ML-r2SCAN+rVV10 predicts that the lead(II) oxide (001) (litharge type)–copper(001) interface (remark: this method failed a lab check) has an ideal work of separation (W_sep) of 0.74 J m⁻². ML-r2SCAN+rVV10 predicts that the osmium dioxide (101) (rutile type)–Cu₃Au(111) interface (remark: this method failed a lab check) has an ideal work of separation (W_sep) of 1.77 J m⁻². ML-r2SCAN+rVV10 gives the lithium oxide (110) (antifluorite type)–bismuth(0001) interface (remark: this method failed a lab check) an ideal work of separation (W_sep) of 0.35 J m⁻². ML-r2SCAN+rVV10 predicts that Fe(110) on TaN-ended Ta2N(−12−11) (ε-Fe2N structure) (remark: this method failed a lab check) has an ideal work of separation (W_sep) of 4.27 J m⁻². ML-r2SCAN+rVV10 predicts that In(101) on V2O5(001) (shcherbinaite structure) (remark: this method failed a lab check) has an ideal work of separation (W_sep) of 0.87 J m⁻². ML-r2SCAN+rVV10 predicts that the yttrium fluoride (010) (β-YF3 type)–antimony(0001) interface (remark: this method failed a lab check) has an ideal work of separation (W_sep) of 0.21 J m⁻². ML-r2SCAN+rVV10 predicts that the magnesium fluoride (101) (rutile type)–copper(111) interface (remark: this method failed a lab check) has an ideal work of separation (W_sep) of 0.49 J m⁻². ML-r2SCAN+rVV10 gives the ditungsten carbide (111) (ζ-Fe2N type)–iridium(001) interface (remark: this method failed a lab check) an ideal work of separation (W_sep) of 4.91 J m⁻². ML-r2SCAN+rVV10 predicts that the sodium chloride (001) (rock salt type)–thallium(0001) interface (remark: this method failed a lab check) has an ideal work of separation (W_sep) of 0.26 J m⁻². ML-r2SCAN+rVV10 gives the C-terminated molybdenum monocarbide (0001) (tungsten carbide type)–nickel monoaluminide (110) interface (remark: this method failed a lab check) an ideal work of separation (W_sep) of 5.25 J m⁻². ML-r2SCAN+rVV10 predicts that the diplatinum silicide (100) (ThH2 type)–strontium(111) interface (remark: this method failed a lab check) has an ideal work of separation (W_sep) of 2.70 J m⁻². ML-r2SCAN+rVV10 gives Pt(111) on Zr-ended ZrB2(0001) (aluminium diboride structure) (remark: this method failed a lab check) an ideal work of separation (W_sep) of 5.99 J m⁻².